Rough figures, taken from calculations and perturbed at random.

Estimated n-SBH for NbGe2 (10-10) deposited on Ga2AsP (100) [zincblende (110)] (remark: this method failed a lab check: a barrier's change between two metals on one substrate) (approximate r2SCAN+rVV10 with HSE06 band edges): 1.04 eV.
The entry for CaCN2 (01-12) on top of B6O (01-12) records the approximate r2SCAN+rVV10 with HSE06 band edges conduction band offset Ec(film) − Ec(substrate) as 0.29 eV.
The entry for RbLuSe2 (10-14) on top of MgPdF6 (11-20) records the approximate r2SCAN+rVV10 with HSE06 band edges valence band offset Ev(film) − Ev(substrate) as 4.2 eV.
This section concerns H as an interstitial at the interface of Al0.25Ga0.75As on GaAs(001) (0.78×10¹⁴ per cm²), whose segregation energy from bulk Al0.25Ga0.75As in approximate r²SCAN is 0.0 eV.
Modelling migration of the Cu_Ir–V_Ir pair in fcc Ir (Fm-3m) with approximate r²SCAN, one finds that the formation energy of a vacancy is about 1.6 eV.
For the C_N–B_N pair in h-BN (remark: B_N–C_N(+3) may not be converged), we find the approximate HSE metastable transition level ε(2+/3+) measured down from the CBM to be 4.5 eV.
What does approximate r²SCAN give for the Ea for diffusion of migration of the Si_Pt–V_Pt pair in fcc Pt (Fm-3m) (remark: The final single points moved r2SCAN's barrier by -0.10 eV, so it depends on the k-points, or on which electronic state a run finds)? about 0.54 eV.
If approximate r2SCAN+rVV10 with HSE06 band edges is used for TlCl (110) on top of BeSe (110), the resulting conduction band offset Ec(film) − Ec(substrate) is -2.24 eV.
The approximate r2SCAN+rVV10 with HSE06 band edges conduction band offset Ec(film) − Ec(substrate) for MgTa2O6 (101) on top of DyCl3 (010) (remark: 4f levels left out) is 0.48 eV.
Within the approximate r²SCAN approximation, the binding energy of the complex ((W_Hf-V_Zr)¹⁺ from W_Hf²⁺ + V_Zr¹⁻, positive if bound) for W on Hf's site next to a vacancy of Zr in HfZrO4 (Pc, an ordered alloy) (remark: the host may rearrange around W_Hf–v_Zr(+1); the host may rearrange around v_Zr(-1); v_Zr can rearrange into a lower defect; a level of W_Hf–v_Zr may be missing) takes the value about 0.80 eV.
